Rough figures, taken from calculations and perturbed at random.

Here the binding energy Eb for Fermi energy at the conduction band edge (positive means attraction) for the F(O)–Al(Zr) pair in m-ZrO2 is given by approximate HSE06 as about 0.50 eV.
Based on approximate r2SCAN (Ansatz, unrelaxed, k points: 2, spin orbit: False), the electron barrier height shift for tin incorporated on the silicon site surrounded by 1 Ti, 2 Ge and 2 Si (plane 1, site 2) in sample 2 of Si0.5Ge0.5 contacted with amorphous Ti0.33(Si,Ge)0.67 is estimated at -0.01 eV.
In the approximate r2SCAN+rVV10 with HSE06 band edges description of an antimonene/BiOBr heterobilayer (remark: unreliable, as it has next to no gap; this method failed a lab check: barrier for holes), the valence band lineup (BiOBr measured from antimonene) is about -2.78 eV.
Note on a MoS2/MoSi2N4 heterobilayer: conduction band lineup (MoS2 measured from MoSi2N4) with approximate r2SCAN+rVV10 with HSE06 band edges is about -0.51 eV.
What does approximate r2SCAN+rVV10 with HSE06 band edges give for the conduction band lineup (antimonene measured from HfS2) of an antimonene/HfS2 heterobilayer (remark: unreliable, as it has next to no gap)? about 1.54 eV.
This section concerns the Al dopant occupying Si site 3 in plane 1 of an amorphous Ti0.50Si0.50 contact to Si (4 Ti and 2 Si nearest neighbors, sample 6), whose dopant segregation energy referenced to the bulk in approximate HSE06 + SOC is about -1.31 eV.
According to approximate r2SCAN, the highest saddle-point energy for solute jumps for Ru migration by the vacancy mechanism in NiSi2 (Fm-3m, fluorite-type, on Ni's site, paired with a vacancy of Ni) (remark: The final single points moved r2SCAN's barrier by +0.33 eV, so it depends on the k-points, or on which electronic state a run finds; In r2SCAN the search met a form with two or more host atoms on other elements' sites, 2.3 eV under the path's top; The r2SCAN search in 96 sites also met a path whose top is at only about 3.0 eV) equals about 4.74 eV.
Note that the approximate r2SCAN (Ansatz, unrelaxed) electron barrier height shift for the S-on-Si defect in atomic layer 5 (site 4, next to 4 Si atoms) of the Si/amorphous Ti0.50Si0.50 junction, sample 1 is about -0.5 eV.
We report the approximate r2SCAN lowest total energy found for defects 3.69 Å apart minus that of the nearest pair in the +2 charge state for the F(O)–F(O) pair in θ-Al2O3 (No. 12) as about 0.2 eV.
The entry for the GaP (110)/Rb2S (110) interface records the approximate r2SCAN+rVV10 with HSE06 band edges conduction band lineup (GaP measured from Rb2S) as 0.40 eV.
Going by approximate r2SCAN, the binding energy Eb for (Al(Zr)-H(i)) (q = +1) from Al(Zr) (q = 0) + H(i) (q = +1) (positive means attraction) for Al on Zr's site next to interstitial H in monoclinic ZrO2 (P21/c) should be about 0.2 eV.
For a film of NbFeSb (110) on LiTa3O8 (110), the interfacial work of separation expected from approximate r2SCAN+rVV10 is 0.7 J/m^2.
Q: What is the approximate PBE0 binding energy Eb for (O(i)-O(i)) (q = +2) from O(i) (q = 0) + O(i) (q = +2) (positive means attraction) for the O(i)–O(i) pair in ordered Hf0.5Zr0.5O2 (No. 7, ordered alloy structure) (remark: the host may rearrange around O_i(+2))? A: about 0.5 eV.
Within the approximate HSE06 approximation, the (2-/0) charge transition level below the CBM for the Cu(i)–Lu(Hf) pair in baddeleyite-type HfO2 takes the value about 1.2 eV.
